Surrogate-model predictions for possibly hypothetical materials (not simulated directly).

With ML-HSE06, we obtain for Ti13Ge2O30 (Pmmm, no. 47) an estimated band gap of 3.1 eV.
With ML-HSE06, we obtain for Rb2AcVB2Se10 (P2, no. 3) an estimated band gap of 1.7 eV.
Calculations on RbKPbCl6 (P312, no. 149) with ML-HSE06 yield an estimated band gap of 3.1 eV.
Calculations on Nd5BiTe4 (Immm) with ML-HSE06 (remark: 4f levels left out) yield an estimated band gap of 0.0 eV.
Calculations on Na5AlO4 (Pmmn, no. 59) with ML-HSE06 yield an estimated band gap of 4.1 eV.
Calculations on NiHf2O6 (P4_2/mnm, no. 136) with ML-HSE06 yield an estimated band gap of 1.8 eV.
Calculations on Cs6Rb6MgHgS8 (Pmn2_1, no. 31) with ML-HSE06 yield an estimated band gap of 2.7 eV.
Calculations on FeNbO3 (P1, no. 1) with ML-HSE06 yield an estimated band gap of 1.4 eV.
Calculations on H20C23N10O7 (P-1, no. 2) with ML-HSE06 yield an estimated band gap of 2.6 eV.
Calculations on InSn2Po4 (I-42d, no. 122) with ML-HSE06 yield an estimated band gap of 0.0 eV.
With ML-HSE06, we obtain for KLaMo2O8 (I-4, no. 82) an estimated band gap of 5.0 eV.
With ML-GW (G₀W₀@HSE06), we obtain for BaCa5Te6 (C2/m, no. 12) an estimated band gap of 3.1 eV.
With ML-HSE06, we obtain for MgTi4S9 (P-1) an estimated band gap of 0.9 eV.
With ML-HSE06, we obtain for KMo5O13 (P21) an estimated band gap of 0.4 eV.
Calculations on C8H8BrNO2 (P2_1, no. 4) with ML-HSE06 yield an estimated band gap of 4.3 eV.
Calculations on Zr2ON2 (Cc, no. 9) with ML-HSE06 yield an estimated band gap of 3.0 eV.
Calculations on ScMnFeGe2 (I-4m2) with ML-HSE06 yield an estimated band gap of 0.0 eV.
Calculations on La2Cu4Ga3Ge (P-4m2, no. 115) with ML-HSE06 yield an estimated band gap of 0.0 eV.
Calculations on CoB2Se4 (C2/c) with ML-HSE06 yield an estimated band gap of 1.5 eV.
Calculations on half-Heusler TmNiBi with ML-HSE06 with spin-orbit coupling (remark: 4f levels left out) yield an estimated band gap of 0.2 eV.
Calculations on Ba4SrP4N4 (P1, no. 1) with ML-HSE06 yield an estimated band gap of 1.2 eV.
With ML-HSE06, we obtain for Y2CoGe8C3 (P-42m) an estimated band gap of 0.0 eV.
Calculations on RbAu2F7 (C2/c) with ML-DD-RSH-CAM with spin-orbit coupling yield an estimated band gap of 7.2 eV.
Calculations on NdSbO4 (P2_1/c, no. 14) with ML-HSE06 (remark: 4f levels left out) yield an estimated band gap of 4.5 eV.